ML-estimated highest zone-centre phonon frequency (MgCl0.06F1.94): 529 cm⁻¹
ML-estimated highest zone-centre phonon frequency (Rb2PdF4): 429 cm⁻¹
ML-estimated highest zone-centre phonon frequency (Tb<sub>3</sub>B<sub>2</sub>C<sub>3</sub>): 1285 cm⁻¹
ML-estimated highest zone-centre phonon frequency (Zn<sub>2</sub>MoCl<sub>10</sub>): 428 cm⁻¹
ML-estimated highest zone-centre phonon frequency (Fe(SH)2 (P-3m1)): 2597 cm⁻¹
ML-estimated highest zone-centre phonon frequency (Zr<sub>4</sub>AlN<sub>3</sub>): 537 cm⁻¹